Machine-learning estimates, not calculations

According to ML-predicted HSE06, the C_Al-Sr_Al complex in α-Al2O3 (remark: shallow levels aren't counted) has an energy of the -4/-6 transition above the valence band top of 7.3 eV.
According to ML-predicted HSE06, N substituting for O next to a Cr atom at an interstitial site in crystalline InGaZnO4, with Ga and Zn ordered in rows (remark: shallow levels aren't counted) has an energy of the +1/0 transition above the valence band top of 2.55 eV.
At the surrogate HSE06 level, strontium on the hafnium site paired with the hafnium vacancy in Hf0.5Zr0.5O2 in hafnia's polar orthorhombic form, with Hf and Zr in alternate (001) planes shows a neutral complex dissociation energy of 1.74 eV.
At the surrogate HSE06 level, the Al_Si-Br_N complex in β-Si3N4 (remark: shallow levels aren't counted) shows a transition level for +1/-1 relative to the VBM of 3.97 eV.
At the surrogate HSE06 level, the Ga_Zn-C_i pair in wurtzite ZnO (P63mc) shows a stabilization energy of the pair in Ga_Zn(+1) + C_i(+2) → Ga_Zn–C_i(+3) of -1.18 eV.
According to estimated HSE06, a single Nb atom replacing Mo in the first coordination shell of Nb occupying one Mo site in 2H-MoS2 (P63/mmc) has a charge-conserving binding energy for Nb_Mo(-1) + Nb_Mo(-1) → Nb_Mo–Nb_Mo(-2) of -0.53 eV.
According to ML-estimated HSE06, Sn substituting for Ge and one Li atom in an interstitial position side by side in zinc-blende SiGe (an ordered alloy) has a complex binding energy for total charge +1 of 0.09 eV.
According to ML-HSE06, vacancy-mediated Mn diffusion in GaAs (F-43m) (zinc-blende, on Ga's site, paired with a vacancy of Ga, charge -4) has a kinetic barrier to long-range diffusion of 2.06 eV.
At the estimated HSE06 level, a nearest-neighbor pair of an extra, interstitial Co atom and substitutional P on the In sublattice in zinc-blende InP (remark: shallow levels aren't counted) shows a depth of the +3/+2 level below the CBM of 1.14 eV.
According to ML-estimated HSE06, a single Br atom replacing O next to C at a site normally held by Sc in cubic Sc2O3 (Ia-3) (remark: shallow levels aren't counted) has a transition level above valence band (+4/+2) of 0.36 eV.
According to surrogate r2SCAN, W_int, q = +4 in rutile TiO2 has a long-range migration barrier of 1.69 eV.
According to estimated HSE06, As on O's site next to interstitial F in monoclinic Ga2O3 has a binding energy (Fermi level at the conduction band's bottom) of -0.02 eV.
According to ML-HSE06, substitutional Pt on the Si site as a nearest neighbour of a single Ni interstitial in c-Si has a complex binding energy with E_F at the conduction band's bottom of 0.55 eV.
According to ML-predicted r2SCAN, Pt_int in the +2 charge state in Si2N2O (Cmc21) (orthorhombic) has a rate-limiting migration barrier of 0.85 eV.
According to ML-HSE06, Fe_Zn–V_Zn pair carrying total charge 0 in ZnTe (zinc-blende) has a long-range migration barrier of 1.43 eV.
According to surrogate HSE06, La in place of one Si atom paired with a V_Zr vacancy in zircon, ZrSiO4 (remark: shallow levels aren't counted) has a E(-1/-2) − E_VBM of 1.96 eV.